amorphous Ge48Ga26Se26 | ML-r²SCAN (remark: a learned potential made the glass) | static relative permittivity: 18.1
a-Se$_{0.65}$Ge$_{0.3}$Si$_{0.05}$ | ML-r²SCAN (remark: a learned potential made the glass) | static relative permittivity: 8.6
a-B$_{0.73}$Bi$_{0.15}$Ti$_{0.06}$Si$_{0.06}$O$_{1.56}$ | ML-r²SCAN (remark: a learned potential made the glass) | static relative permittivity: 6.80
a-Ta$_{0.74}$Al$_{0.26}$O$_{2.24}$ | ML-r²SCAN (remark: a learned potential made the glass) | static relative permittivity: 14.6
amorphous Y55Ta31B14 oxide | ML-r²SCAN (remark: a learned potential made the glass) | static relative permittivity: 17.6
amorphous As23Si6Te71 | ML-r²SCAN (remark: a learned potential made the glass) | static relative permittivity: 25.8
a-Ga$_{0.57}$Pb$_{0.43}$O$_{1.28}$ | ML-r²SCAN (remark: a learned potential made the glass) | static relative permittivity: 15.9
a-Hf$_{0.69}$Mg$_{0.22}$Nb$_{0.09}$O$_{1.82}$ | ML-r²SCAN (remark: a learned potential made the glass) | static relative permittivity: 18.6
a-Zr$_{0.69}$Ti$_{0.18}$Ba$_{0.13}$O$_{1.87}$ | ML-r²SCAN (remark: a learned potential made the glass) | static relative permittivity: 21.8
amorphous Ga31In29Sn28Zn12 oxide | ML-r²SCAN (remark: a learned potential made the glass) | static relative permittivity: 14.3
amorphous Si75Ba25 oxynitride with 54% N | ML-r²SCAN (remark: a learned potential made the glass) | static relative permittivity: 9.7
amorphous lanthanum zirconium oxynitride (Zr/(La+Zr) = 0.3, N/(N+O) = 0.35) | ML-r²SCAN (remark: a learned potential made the glass) | static relative permittivity: 27.5